Estimated by a model fitted to DFT

InGaZnO4 in P2/m, zinc substituting for gallium paired with interstitial iron, an ordered alloy
functional: surrogate HSE06
energy lowering upon pairing, Zn_Ga(-1) + Fe_i(+1) → Zn_Ga–Fe_i(0): 0.7 eV

cubic GaP, Fe_Ga-Fe_i complex
functional: estimated HSE06
remark: shallow levels aren't counted
(0/-1) level measured from the valence band maximum: 1.67 eV

h-BN in P63/mmc, Mg_B-C_i pair
functional: surrogate HSE06
remark: shallow levels aren't counted
+2/+1 charge-state transition energy above the VBM: 0.11 eV

alpha-Al2O3, complex of a Fe atom occupying an Al site and Zr replacing an Al atom
functional: ML-HSE06
binding energy (positive if they attract) (Fe_Al(-1) + Zr_Al(0) → Fe_Al–Zr_Al(-1)): 0.84 eV